Estimated by a model fitted to DFT

Task: estimate the surrogate r²SCAN+rVV10 result for a film of hexagonal MoC (101̄0) on orthorhombic SiS₂ (010) (remark: this method failed a lab check: work of separation).
Answer: separation work 0.4 J/m2

Task: estimate the surrogate r²SCAN+rVV10 result for a film of CsCl-type PrCd (100) on monoclinic AlNbO₄ (201̄) (remark: this method failed a lab check: work of separation).
Answer: separation work 1.9 J/m2

Task: estimate the surrogate r²SCAN+rVV10 result for a film of monoclinic Pt₆Si₅ (001) on rhombohedral RbErO₂ (0001) (remark: this method failed a lab check: work of separation).
Answer: separation work 0.7 J/m2

Q: What does surrogate r²SCAN+rVV10 give for a film of cubic Pd₃Sn (110) on cubic ScAl₃ (110)?
A: The separation work is 4.4 J/m2.

Task: estimate the surrogate r²SCAN+rVV10 result for I-4 Cu2ZnSnS4(100) on Pnma GeS(001).
Answer: separation work 0.6 J/m2

Q: What does surrogate r²SCAN+rVV10 give for Cmcm CaTi2O4(010) on Cmce P(010) (remark: this method failed a lab check: work of separation)?
A: The separation work is 0.8 J/m2.

Q: What does surrogate r²SCAN+rVV10 give for Pm-3m TmIn3(110) on P63/mmc Hf(10-10)?
A: The separation work is 2.7 J/m2.

Q: What does surrogate r²SCAN+rVV10 give for Pm-3m ScPt3(100) on P63/mmc TlInS2(0001) (remark: this method failed a lab check: work of separation)?
A: The separation work is 1.2 J/m2.

Q: What does surrogate r²SCAN+rVV10 give for a film of cubic GaP (110) on monoclinic HfSe₃ (001)?
A: The separation work is 0.3 J/m2.

Task: estimate the surrogate r²SCAN+rVV10 result for Nb (110) on NiSi₂ (111) (remark: this method has passed no lab check, and failed one on pairs that react).
Answer: ideal work of separation (W_sep) 3.6 J/m2

Q: What does surrogate r²SCAN+rVV10 give for a film of tetragonal Na₂HgO₂ (110) on X₁-La₂SiO₅ (010)?
A: The separation work is 1 J/m2.

Task: estimate the surrogate r²SCAN+rVV10 result for a film of cubic AlAs (111)A on rhombohedral La₂GeI₂ (0001).
Answer: separation work 0.3 J/m2

Q: What does surrogate r²SCAN+rVV10 give for a film of trigonal HfS₂ (0001) on wurtzite-stannite Cu₂ZnSiS₄ (010)?
A: The separation work is 0.4 J/m2.

Q: What does surrogate r²SCAN+rVV10 give for a film of cubic Cs₂TeCl₆ (100) on monoclinic HfZrO₄ (001) [ferroelectric hafnia (100)]?
A: The separation work is 0.3 J/m2.

Q: What does surrogate r²SCAN+rVV10 give for F-43m BeTe(110) on Cmc21 SrBi2Ta2O9(100)?
A: The separation work is 1 J/m2.

Task: estimate the surrogate r²SCAN+rVV10 result for a film of hexagonal Co (101̄0) on α-W (100).
Answer: separation work 4.7 J/m2